Note: every value here is a machine-learned estimate of the named method's result; none was calculated or measured. Some random noise has been added.

With the ML-estimated DFT (r2SCAN) functional, the interfacial work of separation for an overlayer of Pb(111) on V-terminated V$_{2}$AlC(0001) (211 MAX type) with an amount of sulfur equivalent to 1.22 ML at the buried interface (remark: not checked against measurements) works out to about 0.2 J m-2.
Checked the ML-estimated hybrid DFT (HSE06) pair binding energy (> 0 is attractive) for neutral defects for the complex formed by interstitial Co and a substitutional F atom (Co_i–F_Ge) in diamond-cubic Ge and got 2.2 eV.
The short answer is that the ML-estimated hybrid DFT (HSE06) E_b (> 0 is attractive) for neutral defects for an arsenic–phosphorus defect pair (As(Ce)–P(O)) in fluorite CeO2 is 6.63 eV.
For a system consisting of KMgF$_{3}$(110) (cubic perovskite type) coated with Sb(0001), with hydrogen at 12.8 atoms per nm² at the boundary (remark: not checked against measurements), the ML-estimated DFT (r2SCAN) relaxed separation work is 0.1 J m-2.
In ML-estimated DFT (r2SCAN), the film-substrate work of separation (including relaxation, with the impurity remaining on the surface where it is more stable) associated with a film of Al(001) on HfSi$_{2}$(111) (C49 type) with an amount of nitrogen equivalent to 0.30 ML at the interface (remark: not checked against measurements) is about 1.5 J m-2.
For a substitutional carbon atom at the interface that Si(100) forms with RhGe (remark: an idealized interface), ML-estimated DFT (r2SCAN) gives the dopant segregation energy (positive if the dopant prefers the semiconductor interior to every interface site) as about -0.6 eV.
We consider interstitial chlorine at the junction of Hf$_{3}$Ge$_{2}$ and Si(100) (remark: an idealized interface), for which the ML-estimated DFT (r2SCAN) interfacial dopant segregation energy is -3.7 eV.
The short answer is that the ML-estimated DFT (r2SCAN) segregation energy (minimum dopant energy over interface sites minus its energy within the semiconductor) for a substitutional boron atom in the interfacial region of ScGe/Ge(100) (remark: an idealized interface) is -0.6 eV.
System: aluminum at an interstitial site paired with a substitutional cobalt impurity at the tungsten site in 2H-tungsten disulphide (P6_3/mmc); functional: ML-estimated hybrid DFT (HSE06); pairing energy (neutral pair from neutral constituents, > 0 is attractive): about 2.6 eV.
With exchange and correlation described by ML-estimated DFT (r2SCAN), the bulk-to-interface transfer energy (dopant energy at the best interface site minus that in the semiconductor) for substitutional tellurium at the interface of FeCo$_{2}$Si on Si(110) (remark: an idealized interface) is about -1.58 eV.
According to ML-estimated r2SCAN+rVV10, the relaxed work of adhesion for CuPd(110) on PdCoO$_{2}$(01$\bar{1}$2) (delafossite type) with 7.7e14 atoms/cm² of boron trapped beneath the film (remark: this method has passed no lab check, and failed one on pairs that react) equals 2.55 J m-2.
Entry for an interface holding an amount of sulfur equivalent to 1/3 ML between Rh(111) and Si-terminated La$_{2}$SiO$_{5}$(010) (X1 oxyorthosilicate type) (remark: not checked against measurements): ML-estimated DFT (r2SCAN) relaxed separation work = about 0.1 J m-2.
The value we adopt for the ML-estimated DFT (r2SCAN) relaxed separation work of CoAl(110) bonded to TaN(10$\bar{1}$0) (tungsten carbide structure) with a sheet density of 2.6e14 oxygen atoms per cm² in between (remark: not checked against measurements) is 1.1 J m-2.
System: a pair of adjacent defects in ML WSe$_{2}$ comprising an adsorbed vanadium atom and one oxygen atom adsorbed on the sheet; functional: ML-estimated hybrid DFT (HSE06); binding energy (cost of moving the two defects far apart, all species neutral): 3.1 eV.
We report the ML-estimated hybrid DFT (HSE06) overall cluster binding energy (all species neutral, positive when more stable than the fully separated parts) for a vacant site bordered by three In in substitutional positions in α-Ge as 3.6 eV.
The ML-estimated hybrid DFT (HSE06) data give the binding energy (positive if they attract) (between neutral defects) for a complex of F at an interstitial site and Zn at an interstitial site in rhombohedral LaAlO3 (R-3c, rhombohedral) as 4.7 eV.
